Rough figures, taken from calculations and perturbed at random

crystal	space group	system	theory	remark	result
ferroelectric orthorhombic HfO₂	-	C–C defect pair (CO–CO)	approximate HSE	the host may rearrange around C_O–C_O(+6); C_O–C_O(+6) may not be converged; C_O–C_O(+4) may not be converged; a level of C_O–C_O may be missing	(6+/4+) CTL above the VBM 2.21 eV
cubic Sc2O3	Ia-3	F on O's site next to F on O's site	approximate HSE	-	(1-/2-) CTL above the VBM 5.91 eV
w-AlN	-	Ca–Li defect pair (CaAl–LiAl)	approximate HSE	the host may rearrange around Ca_Al–Li_Al(+2); the host may rearrange around Ca_Al–Li_Al(+1)	(2+/1+) CTL above the VBM 0.34 eV
2H-WSe₂	P6₃/mmc, #194	Nb–O defect pair (NbW–OSe)	approximate HSE	-	(0/1-) CTL above the VBM -0.2 eV
tungstenite (WS₂)	P6₃/mmc, #194	O–vacancy defect pair (OS–VW)	approximate HSE	-	(0/1-) CTL above the VBM 0.22 eV
diamond-cubic Ge	Fd-3m	Bi on Ge's site next to S on Ge's site	approximate HSE	-	(1+/1-) CTL above the VBM 0.63 eV
diamond cubic Si	Fd-3m	Al on Si's site next to Se on Si's site	approximate HSE	-	(1+/0) CTL above the VBM 0.9 eV
CuAu-I ordered In₀.₅Ga₀.₅As	-	Zn–vacancy defect pair (ZnGa–VGa), ordered alloy phase	approximate HSE	Zn_Ga–v_Ga(-2) is lower with its parts further apart; the host may rearrange around Zn_Ga–v_Ga(-2); Zn_Ga–v_Ga can rearrange into a lower defect; at or just beyond a band edge in HSE06	(2-/3-) CTL above the VBM 0.78 eV
m-ZrO₂	-	Ti–vacancy defect pair (TiZr–VO)	approximate HSE	-	(0/1-) CTL above the VBM 4.39 eV
rutile SnO₂	P4₂/mnm, #136	N–Nb defect pair (NO–NbSn)	approximate HSE	N_O–Nb_Sn(+6) may not be converged; the host may rearrange around N_O–Nb_Sn(+6)	(6+/1+) CTL above the VBM 0.63 eV
alpha-quartz SiO2	P3221	Hf on Si's site next to N on O's site	approximate HSE	-	(1+/0) CTL above the VBM 1.51 eV
α-quartz GeO2	P3121	Al on Ge's site next to N on O's site	approximate HSE	-	(1+/0) CTL above the VBM 1.72 eV
wurtzite ZnO	P63mc	S on O's site next to a vacancy of Zn	approximate HSE	S_O–v_Zn can rearrange into a lower defect	(1+/0) CTL above the VBM 1.93 eV
zircon-type ZrSiO₄	-	vacancy–H defect pair (V_O–Hᵢ)	approximate HSE	the atom fills the vacancy	(1+/1-) CTL above the VBM 5.88 eV
beta-Ga₂O₃	-	Hf–Zn defect pair (HfGa–ZnGa)	approximate HSE	-	(1+/0) CTL above the VBM 0.41 eV
sapphire (Al₂O₃)	-	Cl–O defect pair (Cl_O–Oᵢ)	approximate HSE	-	(2+/1+) CTL above the VBM 0.55 eV
zinc-blende GaAs	F-43m	C on As's site next to Cu on Ga's site	approximate HSE	-	(2-/3-) CTL above the VBM 0.81 eV
C	Fd-3m	Al on C's site next to a vacancy of C	approximate HSE	-	(0/1-) CTL above the VBM 1.63 eV
cubic BAs	-	Si–Si defect pair (SiAs–SiAs)	approximate HSE	-	(1-/2-) CTL above the VBM 0.61 eV
HfZrO4	Pc	Ga on Hf's site next to interstitial H, an ordered alloy	approximate HSE	-	(1+/0) CTL above the VBM 1.16 eV
Cu2O	Pn-3m	Cl on O's site next to interstitial H	approximate HSE	-	(0/1-) CTL above the VBM 1.97 eV
Si2N2O	Cmc21	Si vacancy	approximate HSE	the host may rearrange around v_Si(-2); v_Si(-3) may not be converged; v_Si can rearrange into a lower defect	(2-/3-) CTL above the VBM 4.07 eV
rutile TiO2	P42/mnm	Ga on Ti's site next to a vacancy of O	approximate HSE	sensitive to the host's soft mode	(1+/0) CTL above the VBM 2.66 eV
hafnon (HfSiO₄)	-	Al–N defect pair (AlSi–NO)	approximate HSE	Al_Si–N_O(+4) has rearranged away from the named sites	(4+/3+) CTL above the VBM 1.67 eV